CsGaSe2 [P-1] by ML-r2SCAN => ε∞ 4.13
ScEuBa₂O₆ [Fm3̄m] by ML-HSE06 => ε∞ 4.62
LaCaAsTe [P4₂/mmc] by ML-r2SCAN => ε_elec from r2SCAN 9.1
Al₂MgGeP₄ [I4̄] by ML-r2SCAN => ε_elec from r2SCAN 8.1
YMo2N5 [Pbcn] by ML-r2SCANh => ε∞ 7.91
Sc₇Y₈SbO₂₄ [P1̄] by ML-PBEsol+U => ε∞ 4.86
Mn₂Zn₄K₂Si₄O₁₅ [Imm2] by ML-r2SCAN+U and HSE06 => ε∞ 2.69
PdAuTeO6 [C2/c] by ML-r2SCAN => ε_elec from r2SCAN 9.8
Ag₂SiS₃ [Cmc2₁] by ML-r2SCAN => ε_elec from r2SCAN 6.19
Ba₆Si₄Po₁₂Ir₃S₆ [Pnnm] by ML-r2SCAN => ε∞ 10.1
PdFe₂S₄ [P2₁/c] by ML-r2SCAN and r2SCAN+rVV10 => ε∞ 11.1
TiSc₂O₅ [Pnma] by ML-HSE06 => ε∞ 4.51
RuRe₂CuZnO₁₁ [P2₁/c] by ML-r2SCAN => ε∞ 5.14
KHRuOF₄ [P2₁] by ML-r2SCAN => ε∞ 2.64
Be₂MgS₃ [R3m] by ML-HSE06 => ε∞ 4.53
VAl₂As₃O₁₀ [R3] by ML-r2SCAN => ε∞ 3.52
V₂Sr₂O₇ [C2/m] by ML-r2SCAN => ε∞ 3.28
TeS [P1] by ML-r2SCAN and r2SCAN+rVV10 => ε∞ 11.9
SrPO3Cl [Pnma] by ML-r2SCAN => ε∞ 2.66
H₆O₂KAlF₆ [Pa3̄] by ML-r2SCAN and HSE06 => ε∞ 1.91
RaBi2Sc2O7 [C2] by ML-r2SCAN => ε∞ 4.58
Zn₃HgTe₄ [P4̄3m] by ML-HSEsol => ε∞ 8.2
InZn₃AlS₆ [P4mm] by ML-r2SCAN and r2SCAN+rVV10 => ε∞ 5.08
Tc₃TeO₈ [P2/c] by ML-HSE06 => ε∞ 7.50
TlAlC₂O₆ [Cmcm] by ML-HSE06 => ε∞ 2.87
Nb₂NiO₆ [P4₂/mnm] by ML-HSE06 => ε∞ 5.37
MgSrF₄ [Pa3̄] by ML-HSE06 => ε∞ 2.10
AlSnGeO₅ [Pnnm] by ML-r2SCAN+U and HSE06 => ε∞ 3.37
SrAgO2 [C2/m] by ML-HSE06, on the structure from r2SCAN => HSE06 electronic dielectric constant 6.28
WTlSrN₃O₄ [P4̄] by ML-r2SCAN => ε_elec from r2SCAN 3.68
CaSr₂B₆O₁₂ [R3̄] by ML-r2SCAN => ε∞ 2.64
MnB₂ [Pnma] by ML-r2SCAN => ε∞ 25.7